Surrogate-model predictions (not first-principles results)

Ti6AuGa5 (Immm, orthorhombic) by ML-r2SCAN => plasma frequency along the direction where it is lowest 2.3 eV
aluminium diboride-type MgB2(10−11)/Co(0001) interface by ML-r2SCAN+rVV10 => vertical distance across the interface 1.7 Å
ZnAl2GeN4 (I-42m, tetragonal), Cr atom occupying a Ge lattice site (CrGe) by ML-r2SCAN, against HSE06's band edges => energy separation between the deepest defect level and the nearest band edge 1.6 eV
Rb5Se2Br (I4/mcm, tetragonal) by ML-r2SCAN shifted to the HSE06 gap + SOC => refractive index at 589 nm 2.0
Nd4O4S3 (Amm2, orthorhombic) by ML-HSE06 (remark: 4f levels left out) => predicted band gap including spin-orbit coupling 3.2 eV
TiCr2C2H (P-3m1, trigonal) by ML-r2SCAN => N(E_F) 0.31 per eV per atom
Y2MgSc2ZnO8 (P1, triclinic) by ML-r2SCAN + SOC => valence-band spin-splitting strength α_v 0.068 eV Å
YAg17Bi3SbSe16 (P2/m, monoclinic) by ML-r2SCAN + SOC => valence-band spin-splitting energy 0.0 meV
Er2MnC4 (Ibam, orthorhombic) by ML-r2SCAN => C44 69 GPa
BaCaZnAsP (Cc) by ML-HSE06 => predicted band gap including spin-orbit coupling 1.2 eV
MgScZrSe4 (Imma, orthorhombic) by ML-r2SCAN => interband contribution to ε_2 at 0.5 eV 3.4
Hf4Mg4ZrPdAu3 (P4/mmm, tetragonal) by ML-r2SCAN => visible light transmittance of a 10 nm film 25 %
Sr2Mn2OS2F2 (I4/mmm, tetragonal) by ML-r2SCAN => volume per atom 17 Å³ per atom
MnCoZn3 (Imma, orthorhombic) by ML-r2SCAN => cohesive energy E_c including the spin-orbit interaction 2.6 eV atom⁻¹
double perovskite Sr2CrSbO6 (I4/m, tetragonal) by ML-r2SCAN+U => predicted slope of the minimum direct gap vs. ln(V/V_0) -3.6 eV
Rb3Mg(SnO3)(PO4) (Pmmn, orthorhombic) by ML-r2SCAN => volumetric mass density 4.1 g/cm3
Co7NiGe7Mo8O38 (P4mm, tetragonal) by ML-r2SCAN+U shifted to the HSE06 gap => RI at 589 nm (along c) 2.3
Sc2Ir3Cu (R-3m, rhombohedral) by ML-r2SCAN => reflectivity (633 nm) 61 %
WPt2Nb (R-3m, rhombohedral) by ML-r2SCAN => worst-axis resistivity scaling figure of merit ρ_0 × λ 13 ×10⁻¹⁶ Ω m²
FeGd4O7 (P21/m, monoclinic), 300 K by ML-r2SCAN+U => cutoff frequency for 90% of the phonon heat transport 217 1/cm
junction between GaAsP (P fraction 0.3125) and ZnSSe (Se fraction 0.375), (001) orientation, at the in-plane lattice constant of In0.1875Al0.8125As by ML-HSE06 + SOC => predicted energy gap of GaAs0.6875P0.3125 1.3 eV
CuZnGaSe3 (010) (Cm, monoclinic) by ML-r2SCAN => direction-averaged surface stress (tensile positive) 0.5 N/m
Ta2NiOs3Rh2 (P4mm, tetragonal) by ML-r2SCAN => atomization energy per atom 7.3 eV atom⁻¹
TiTaBi2 (P-1, triclinic) by ML-r2SCAN+rVV10 => bare Drude plasma energy 3.2 eV